lanthanum nickel germanide LaNi9Ge2 (#141), V_La[0], La-rich by ML-DFT (r2SCAN) → E_form 4.8 eV
intermetallic Th2TiCu8Sn2 (#26), V_Sn[0], Sn-rich by ML-DFT (r2SCAN) → E_form 2.6 eV
gallium magnesium iron oxide Ga3MgFe2O8 (#166), V_Ga[0], Ga-rich by ML-r2SCAN+U → E_form 2.9 eV
strontium calcium oxide Sr4CaO5 (#87), V_Sr[0], Sr-rich by ML-DFT (r2SCAN) → E_form 8.2 eV